Properties predicted by machine learning:

ML-r2SCAN meta-GGA predicts that Sb3Zn on top of a-HfO2 (remark: a learned potential made the glass; this method failed a lab check) has an effective work function of 4.39 eV. ML-r2SCAN meta-GGA gives Ru3Ca on amorphous HfO2 (remark: a learned potential made the glass; this method failed a lab check) an effective work function of 3.38 eV. ML-r2SCAN meta-GGA gives MoRh on amorphous Al2O3 (remark: a learned potential made the glass; this method failed a lab check) an effective work function of 4.40 eV. ML-r2SCAN meta-GGA gives CuIr on top of a-ZrO2 (remark: a learned potential made the glass; this method failed a lab check) an effective work function of 4.43 eV. ML-r2SCAN meta-GGA predicts that crystalline Ir3Ni on amorphous ZrO2 (remark: a learned potential made the glass; this method failed a lab check) has an effective work function of 4.89 eV. ML-r2SCAN meta-GGA gives crystalline W3Ru on top of a-ZrO2 (remark: a learned potential made the glass; this method failed a lab check) an effective work function of 4.12 eV. ML-r2SCAN meta-GGA gives AlPt on amorphous Al2O3 (remark: a learned potential made the glass; this method failed a lab check) an effective work function of 4.29 eV. ML-r2SCAN meta-GGA predicts that crystalline Pt3Al on amorphous ZrO2 with 4.5 O/nm² between them (remark: a learned potential made the glass; this method failed a lab check) has an effective work function of 5.44 eV. ML-r2SCAN meta-GGA predicts that GaPb on top of a-SiO2 (remark: a learned potential made the glass; this method failed a lab check) has an effective work function of 4.01 eV. ML-r2SCAN meta-GGA predicts that Ta3Sc on amorphous SiO2 (remark: a learned potential made the glass; this method failed a lab check) has an effective work function of 3.57 eV. ML-r2SCAN meta-GGA predicts that largely disordered Hf3Sc on amorphous Al2O3 (remark: a learned potential made the glass; this method failed a lab check) has an effective work function of 3.50 eV. ML-r2SCAN meta-GGA gives Nb3Y on top of a-HfO2 (remark: a learned potential made the glass; this method failed a lab check) an effective work function of 3.37 eV. ML-r2SCAN meta-GGA gives Ba3Ag on amorphous Al2O3 (remark: a learned potential made the glass; this method failed a lab check) an effective work function of 3.26 eV. ML-r2SCAN meta-GGA predicts that crystalline HfNbN2 on top of a-ZrO2 (remark: a learned potential made the glass; this method failed a lab check) has an effective work function of 3.82 eV. ML-r2SCAN meta-GGA gives CdRu on top of a-SiO2 (remark: a learned potential made the glass; this method failed a lab check) an effective work function of 3.75 eV. ML-r2SCAN meta-GGA gives Ta3Rh on top of a-SiO2 (remark: a learned potential made the glass; this method failed a lab check) an effective work function of 4.08 eV. ML-r2SCAN meta-GGA gives crystalline NbTiN2 on top of a-Al2O3 (remark: a learned potential made the glass; this method failed a lab check) an effective work function of 3.39 eV. ML-r2SCAN meta-GGA predicts that Re3Ta on top of a-ZrO2 (remark: a learned potential made the glass; this method failed a lab check) has an effective work function of 4.10 eV. ML-r2SCAN meta-GGA predicts that crystalline W3Ir on top of a-Al2O3, with 7 interfacial O atoms per nm² (remark: a learned potential made the glass; this method failed a lab check) has an effective work function of 5.18 eV. ML-r2SCAN meta-GGA predicts that crystalline TaC on top of a-Al2O3 (remark: a learned potential made the glass; this method failed a lab check) has an effective work function of 3.80 eV. ML-r2SCAN meta-GGA predicts that TiN on amorphous HfO2 (remark: a learned potential made the glass; this method failed a lab check) has an effective work function of 3.62 eV. ML-r2SCAN meta-GGA predicts that largely disordered Y3Mo on amorphous Al2O3 with 7 O/nm² between them (remark: a learned potential made the glass; this method failed a lab check) has an effective work function of 3.07 eV. ML-r2SCAN meta-GGA predicts that Sb3Mo on amorphous HfO2 (remark: a learned potential made the glass; this method failed a lab check) has an effective work function of 4.63 eV. ML-r2SCAN meta-GGA predicts that Ru3Al on top of a-ZrO2 (remark: a learned potential made the glass; this method failed a lab check) has an effective work function of 4.30 eV. ML-r2SCAN meta-GGA gives crystalline Hf3W on top of a-HfO2 (remark: a learned potential made the glass; this method failed a lab check) an effective work function of 3.56 eV. ML-r2SCAN meta-GGA gives crystalline WPbN2 on top of a-Al2O3, with 2 interfacial O atoms per nm² (remark: a learned potential made the glass; this method failed a lab check) an effective work function of 4.53 eV. ML-r2SCAN meta-GGA gives crystalline Ta3ZrN4 on amorphous SiO2 (remark: a learned potential made the glass; this method failed a lab check) an effective work function of 4.61 eV. ML-r2SCAN meta-GGA predicts that crystalline MoLuN2 on top of a-ZrO2, with 4.5 interfacial O atoms per nm² (remark: a learned potential made the glass; this method failed a lab check) has an effective work function of 4.53 eV. ML-r2SCAN meta-GGA gives Y3Hf on top of a-Al2O3, with 4.5 interfacial O atoms per nm² (remark: a learned potential made the glass; this method failed a lab check) an effective work function of 3.27 eV. ML-r2SCAN meta-GGA predicts that largely disordered HfPt on top of a-HfSiO4 (remark: a learned potential made the glass; this method failed a lab check) has an effective work function of 4.01 eV. ML-r2SCAN meta-GGA predicts that crystalline Nb3Y on top of a-Al2O3, with 4.5 interfacial O atoms per nm² (remark: a learned potential made the glass; this method failed a lab check) has an effective work function of 3.49 eV. ML-r2SCAN meta-GGA predicts that V on top of a-HfSiO4 (remark: a learned potential made the glass; this method failed a lab check) has an effective work function of 4.08 eV.